Estimates, from a fitted model

For each compound: ML-estimated linear thermal expansion coefficient [10⁻⁶/K]; ML-estimated thermal conductivity [W/(cm K)]; ML-estimated bulk modulus [gigapascals]; ML-estimated volume per atom [Å³]
CsAgS = 29.1 0.0061 17 31.8
As2Os3O9 = 6.9 0.068 140 12.28
LaIn$_5$Pt = 15.8 0.375 73 24.2
BaGeTeO$_6$ = 8.2 0.053 100 14.51
SeF6 = 35.3 0.0147 6.9 14.77
AgCdAlSe$_3$ = 5.1 0.0066 55 25.4
Cu$_9$Mg$_3$Y = 17.0 0.53 100 14.79
Li$_{0.1}$K$_{0.9}$YbW$_2$O$_8$ = 10.0 0.0318 110 12.88
K$_{0.95}$Na$_{0.05}$AlSiO$_4$ = 11.9 0.0264 57 14.37
Ti$_5$Cu$_6$Ni$_2$ = 12.7 0.174 140 13.43
MoSe$_6$Sn$_2$ = 12.3 0.0232 39 24.1
NaGaZr$_2$O$_6$ = 8.7 0.0345 150 11.98
SiPbO$_4$ = 6.1 0.073 90 12.81
Br$_2$Cd$_{0.01}$Mg$_{0.99}$ = 27.3 0.0231 21 26.7
Fe1.94Co0.06N0.721C0.159 = 16.7 0.050 180 9.94
Zr$_2$CN = 7.0 0.57 240 12.38